Compound & Symmetry & Method & Predicted band gap with spin-orbit coupling [eV] \\
\hline
Na$_{8}$Mg$_{3}$CdSn$_{4}$S$_{16}$ & P1 & ML-HSE06 hybrid DFT & 3.29 \\
sodium octahydrotriborate & Pmmn & ML-HSE06 hybrid DFT & 7.06 \\
Rb$_{2}$AgBiF$_{6}$ & Fm-3m & ML-r2SCAN meta-GGA & 2.50 \\
KNiBrB$_{6}$ & P312 & ML-r2SCAN meta-GGA & 0.14 \\
Al$_{3}$Ni$_{18}$Pt$_{8}$W & P6$_{3}$mc & ML-r2SCAN meta-GGA & 0.00 \\
CuBe & P4/nmm & ML-r2SCAN meta-GGA & 0.01 \\
Ag$_{2}$Hg$_{3}$Na$_{2}$O$_{2}$Cl$_{6}$ & P-1 & ML-HSEsol & 2.64 \\
CeHIBr & P-3m1 & ML-r²SCAN+rVV10 & 0.83 \\
CdSb$_{2}$ & P4$_{3}$2$_{1}$2 & ML-r²SCAN+rVV10 & 0.87 \\
K$_{3}$OI & P6$_{3}$/mmc & ML-r²SCAN+rVV10 & 1.64 \\
HgZn$_{2}$Te$_{4}$ & I-4 & ML-HSE06 hybrid DFT & 0.92 \\
TaCoAgGa & Ima2 & ML-r2SCAN meta-GGA & 0.06 \\
Ti$_{4}$Bi$_{2}$N & I4/mmm & ML-r2SCAN meta-GGA & 0.00 \\
HfBeFe$_{6}$W & I4mm & ML-r2SCAN meta-GGA & 0.00 \\
MgGaOSCl & P-3m1 & ML-HSE06 hybrid DFT & 3.98 \\
ZrGe$_{2}$O$_{6}$ & Pbcn & ML-HSE06 hybrid DFT & 5.16 \\